rhombohedral RbYTe2 (space group R-3m), Rb self-interstitial (Rb(i)), at the chemical potential limit most favorable to the defect by ML-r²SCAN+rVV10 with HSE06 band edges (remark: further charges may be stable) -> defect formation energy with E_F halfway between the VBM and CBM 1.38 eV
Pr2(HPO3)3·H2O (space group P21/c), Zr on Pr's site by ML-DD-RSH-CAM (remark: further charges may be stable; 4f levels left out) -> ε(1+/0) − E_v 6.41 eV
tetragonal AgCd2TlTe4 (space group I-42m) by ML-r²SCAN and r²SCAN+rVV10 -> high-frequency dielectric constant 10.5
Cd(0001) on MgGa2O4(001) (spinel structure) by ML-r²SCAN+rVV10 (remark: this method failed a lab check) -> work of separation (WoS) 0.52 J/m2
monoclinic Ni2As2O7 (space group C2/m), (110) face, from the bulk band edges by ML-r2SCAN -> ionization potential (IP) 7.87 eV
cubic Cr4Al13Ge4 (space group F-43m), (331) face by ML-r2SCAN -> E_surf 1.31 J/m2
orthorhombic LiBa2AlGe2 (space group Ibam) by ML-r²SCAN+rVV10 -> shear modulus 23.9 GPa
BaGe6 on β-Ga2O3(-201) by ML-r2SCAN -> interface energy per unit area -1.04 J/m2
triclinic Tl4PdP2S8 (space group P-1) by ML-r²SCAN+rVV10 -> effective mass of electrons 1.27 m_0
largely disordered Zr3Os/a-HfO2 by ML-r2SCAN (remark: a learned potential made the glass) -> unrelaxed interfacial separation energy per unit area 3.88 J/m2
CoLa/a-SiO2 by ML-r2SCAN (remark: a learned potential made the glass; this method failed a lab check) -> effective work function 2.94 eV
tetragonal BaSrNb4O12 (space group P4/mmm) by ML-r2SCAN -> effective mass of electrons 0.48 m_0
cubic SrTiO3(100) with an orthorhombic BiInO3(100) overlayer by ML-r²SCAN+rVV10 (remark: this method failed a lab check) -> work of interfacial separation 1.70 J/m2
triclinic Y2FeBO6 (space group P-1) by ML-r2SCAN -> hole effective mass m_p* 6.1 m_0
BeCdSn2As4 (space group I-4), In on Cd's site by ML-HSE06 (remark: further charges may be stable) -> ε(1+/0) − E_v 0.84 eV
tetragonal Bi2ZrO5 (space group P4_2) by ML-r²SCAN+rVV10 -> hole effective mass m_p* 2.73 m_0
orthorhombic Hf4Si3AsTe4 (space group Pmm2) by ML-r2SCAN -> compression modulus 42.3 GPa
triclinic Ba4EuPd3O12 (space group P1), 300 K by ML-r²SCAN+U -> isotope-pure lattice thermal conductivity (LTC) 1.76 W m-1 K-1
P63/mmc Cr2AlC(0001) on R-3m B(10-11) by ML-r²SCAN+rVV10 with HSE06 band edges (remark: this method failed a lab check) -> Φ_Bn 1.30 eV
monoclinic WO3 (space group P2_1/c), H at an interstitial site (H(i)) by ML-r²SCAN with HSE06 band edges (remark: further charges may be stable) -> ε(1+/0) − E_v 3.00 eV
a-SiO2/(B,Ta)O_x/a-HfO2 (B:Ta = 75:25 in the interlayer) by ML-r2SCAN (remark: a learned potential made the glass; this method failed a lab check; the HfO2 is largely crystalline) -> V_th shift -0.218 V
crystalline NiRu/a-ZrO2 by ML-r2SCAN (remark: a learned potential made the glass) -> unrelaxed interfacial separation energy per unit area 1.68 J/m2
orthorhombic Ca2Al6O11 (space group Pnnm) by ML-r2SCAN -> ε_elec from r2SCAN 2.89
cubic FeCo3Be4 (space group Im-3m) by ML-PBEsol + spin-orbit coupling -> intrinsic resistivity at 300 K 9.4 μΩ·cm